Values estimated by a neural network for real and hypothetical materials (not calculations):

In₄C₂TeS [#82], Cr(In) center; ML-r²SCAN with HSE06 band edges (remark: further charges may be stable); (0/-) charge transition level above the VBM: 1.12 eV
MgTa2O6 [P42/mnm], W on Ta's site; ML-r²SCAN with HSE06 band edges (remark: further charges may be stable); (0/-) charge transition level above the VBM: 3.81 eV
ordered Cd₀.₇₅Zn₀.₂₅S [#215], N(S) center; ML-HSE06 (remark: further charges may be stable); (0/-) charge transition level above the VBM: 0.63 eV
Al₁₁O₁₅N [#1], Si(Al) center; ML-HSE06 (remark: further charges may be stable); (0/-) charge transition level above the VBM: 5.94 eV
Nb₂CS₁₀ [#18], N(S) center; ML-r²SCAN+rVV10 with HSE06 band edges (remark: further charges may be stable); (0/-) charge transition level above the VBM: 0.95 eV
AlCdSbS [#160], N(S) center; ML-HSE06 (remark: further charges may be stable); (0/-) charge transition level above the VBM: 0.01 eV
CuYOSe [#129], N(O) center; ML-HSE06 (remark: further charges may be stable); (0/-) charge transition level above the VBM: 0.00 eV
RbGe₃As₃ [#62], O(As) center; ML-r²SCAN+rVV10 with HSE06 band edges (remark: further charges may be stable); (0/-) charge transition level above the VBM: 0.65 eV
ordered SnSe₁.₅S₀.₅ [#8], V(Se) center; ML-DD-RSH-CAM (remark: further charges may be stable); (0/-) charge transition level above the VBM: 1.59 eV
SiS₂ [#72], Br(S) center; ML-HSE06 (remark: further charges may be stable); (0/-) charge transition level above the VBM: 2.80 eV
chalcopyrite CdSiSb₂, Si(Sb) center; ML-HSE06 (remark: further charges may be stable); (0/-) charge transition level above the VBM: 0.03 eV
Mg2SiO4 [Pnma], In on Si's site; ML-r²SCAN with HSE06 band edges (remark: further charges may be stable); (0/-) charge transition level above the VBM: 2.11 eV
NbS3 [P-1], N on S's site; ML-r²SCAN+rVV10 with HSE06 band edges (remark: further charges may be stable); (0/-) charge transition level above the VBM: 0.94 eV
Ag₄KRbTe₃ [#12], V(K) center; ML-HSE06 (remark: further charges may be stable); (0/-) charge transition level above the VBM: 0.00 eV
SrY2Si3O10 [P-1], Lu on Y's site; ML-r²SCAN with HSE06 band edges (remark: further charges may be stable); (0/-) charge transition level above the VBM: 6.45 eV
ScSeCl [Pmmn], O on Cl's site; ML-r²SCAN+rVV10 with HSE06 band edges (remark: further charges may be stable); (0/-) charge transition level above the VBM: 0.16 eV